ML-r2SCAN+rVV10 with HSE06 band edges gives tetragonal BiOBr(001)/trigonal MgBr2(0001), lattice match 2 a VBM of BiOBr relative to MgBr2 of 0.00 eV. ML-r2SCAN on a learned potential's paths predicts that migration of the In vacancy in DyScIn2O6 (space group P42/mnm) (ion charge: 3, path: the easiest) has an activation energy for migration of 2.12 eV. ML-r2SCAN predicts that Zr35Cr5Se32 (space group P3121) has an average linear thermal expansion coefficient at 300 K of 10.4 ppm/K. ML-HSE06 with spin–orbit coupling predicts that Cd0.25Mg0.75S0.0625Se0.9375/ZnxMg1−xSe (x = 0.0625), strained to ZnTe (001) (remark: this method failed a lab check) has a CBM of Zn0.0625Mg0.9375Se relative to Cd0.25Mg0.75S0.0625Se0.9375 of 0.33 eV.